Estimates for ideal, clean interfaces

At the estimated r2SCAN+rVV10 level, I4/mcm W5Si3(101) on Cmc21 Mg2PN3(100) (remark: this method failed a lab check: work of separation) shows a work of interfacial separation of 2.03 J/m^2.

At the estimated r2SCAN+rVV10 level, tetragonal InGaP2(001) [zincblende (100)] deposited on tetragonal BaTe3(001) shows a work of interfacial separation of 0.73 J/m^2.

According to estimated r2SCAN+rVV10, cubic ZrC(100) deposited on tetragonal Fe2B(001) has a work of interfacial separation of 3.64 J/m^2.

At the estimated r2SCAN+rVV10 level, cubic Pb(110) deposited on tetragonal HfO2(100) (remark: this method failed a lab check: work of separation) shows a work of interfacial separation of 0.7 J/m^2.

According to estimated r2SCAN+rVV10, orthorhombic PdGe(011) deposited on rhombohedral PtCoO2(0001) has a work of interfacial separation of 4.13 J/m^2.

At the estimated r2SCAN+rVV10 level, monoclinic HfTe3(001) deposited on hexagonal Ba4Ta2O9(10-10) (remark: this method failed a lab check: work of separation) shows a work of interfacial separation of 0.3 J/m^2.

At the estimated r2SCAN+rVV10 level, W(110) on a SnO2-ended BaSnO3(001) substrate (remark: this method failed a lab check: a work of adhesion's change between two substrates) shows a work of separation (WoS) of 2.64 J/m^2.

At the estimated r2SCAN+rVV10 level, monoclinic InTaO4(010) deposited on orthorhombic CdP2(010) shows a work of interfacial separation of 0.72 J/m^2.

At the estimated r2SCAN+rVV10 level, rhombohedral PtTe(0001) deposited on orthorhombic Sr3GeO(100) (remark: this method failed a lab check: work of separation) shows a work of interfacial separation of 1.14 J/m^2.

According to estimated r2SCAN+rVV10, orthorhombic Co2Si(100) deposited on cubic YZn(110) has a work of interfacial separation of 4.19 J/m^2.

At the estimated r2SCAN+rVV10 level, Pm-3m YPt3(100) on Pmmn Cu3Al(001) shows a work of interfacial separation of 3.85 J/m^2.

According to estimated r2SCAN+rVV10, cubic Mo3Al2C(100) deposited on cubic Li(100) has a work of interfacial separation of 2.5 J/m^2.

At the estimated r2SCAN+rVV10 level, P63/mmc Zr3Al3C5(0001) on Cmcm NbB(111) shows a work of interfacial separation of 3.38 J/m^2.

According to estimated r2SCAN+rVV10, cubic SrTl(111) deposited on monoclinic AlGa3N4(010) [wurtzite (11-20)] (remark: this method failed a lab check: work of separation) has a work of interfacial separation of 1.34 J/m^2.

At the estimated r2SCAN+rVV10 level, cubic Na3OCl(110) deposited on cubic Ca2Ta2O7(110) shows a work of interfacial separation of 0.97 J/m^2.

At the estimated r2SCAN+rVV10 level, orthorhombic BiInO3(010) deposited on orthorhombic CaZrO3(010) shows a work of interfacial separation of 1.27 J/m^2.